Estimated by a model fitted to DFT

Compound; Theory; Remark; Interfacial work of separation [J m⁻²]
I4/mmm Ba2PbO4(001)/P4/mmm K2PdCl4(001); estimated r2SCAN+rVV10; -; 0.43
Im-3m W(100) on P6/mmm LaGa2(0001); estimated r2SCAN+rVV10; -; 3.75
interface between Cd(0001) and rock salt-structured HfC(110); estimated r2SCAN+rVV10; this method has passed no lab check, and failed one on pairs that react; 2.51
interface between Sn(100) and cuprite-structured Cu2O(111); estimated r2SCAN+rVV10; this method failed a lab check: a work of adhesion's change between two substrates; 1.26
interface between Ni(001) and Zr-terminated orthorhombic perovskite-structured CaZrO3(010); estimated r2SCAN+rVV10; this method failed a lab check: a work of adhesion's change between two substrates; 1.85
Pm-3m YZn(110)/F-43m LiAlSi(110); estimated r2SCAN+rVV10; this method failed a lab check: work of separation; 1.86
R-3m Bi(01-15)/Fm-3m PtIn2(111); estimated r2SCAN+rVV10; -; 1.02
I4/mcm Ta5Ge3(101)/Pnnm Pd2B(101); estimated r2SCAN+rVV10; -; 3.9
P4/mmm TiAl(101)/Fddd BaAu2P4(111); estimated r2SCAN+rVV10; this method failed a lab check: work of separation; 2.2
Fd-3m LaRh2(100)/Fm-3m Al(100); estimated r2SCAN+rVV10; -; 3.94
R-3m Bi(0001)/Pm-3m KZnF3(100); estimated r2SCAN+rVV10; this method failed a lab check: work of separation; 0.4
I41/amd Sn(100)/F-43m InSb(110); estimated r2SCAN+rVV10; this method failed a lab check: work of separation; 0.64
P63/mmc WB2(0001) on P63/mmc Zr3Al3C5(0001); estimated r2SCAN+rVV10; -; 3.51
I4/mcm Ni2B(101)/Pmc21 ScAlN2(010) [wurtzite (10-10)]; estimated r2SCAN+rVV10; this method failed a lab check: work of separation; 2.71
C2/m Hf2Te(001) on R-3m KErS2(10-11); estimated r2SCAN+rVV10; this method failed a lab check: work of separation; 0.79
C2/m TaAs2(10-1)/Pm-3m TbZn(100); estimated r2SCAN+rVV10; -; 3.08
Pm-3m CoGa(111)/R-3m RbHoS2(0001); estimated r2SCAN+rVV10; this method failed a lab check: work of separation; 0.42
R-3m CdCN2(01-12)/R-3c GaF3(01-12); estimated r2SCAN+rVV10; -; 0.63
interface between Zn(0001) and rock salt-structured NaCl(001); estimated r2SCAN+rVV10; this method failed a lab check: a work of adhesion's change between two substrates; 0.28
Fm-3m Ca(111)/I41/a HfGeO4(001); estimated r2SCAN+rVV10; this method failed a lab check: work of separation; 2.66
Li(110) on BeAl2O4(101) (olivine structure); estimated r2SCAN+rVV10; this method failed a lab check: a work of adhesion's change between two substrates; 1.67
F-43m VFeSb(110) on P63/mmc AgAlO2(10-10); estimated r2SCAN+rVV10; -; 1.38
Cmcm ScGe2(010)/P42/nmc ZrO2(100); estimated r2SCAN+rVV10; this method failed a lab check: work of separation; 1.56
I4/mcm CuAl2(101)/Fm-3m KBr(100); estimated r2SCAN+rVV10; this method failed a lab check: work of separation; 0.3